Output of a DFT surrogate (not simulated directly).

ML-r²SCAN+rVV10 predicts that amorphous Ta-doped Y2O3 (10 cation % Ta) (remark: a learned potential made the glass) has a Young's modulus (Y) of 113 GPa.
ML-r²SCAN+rVV10 predicts that amorphous silicon-tellurium-sulfur (49 at.% Si, 34 at.% Te and 17 at.% S) (remark: a learned potential made the glass) has a Young's modulus (Y) of 29 GPa.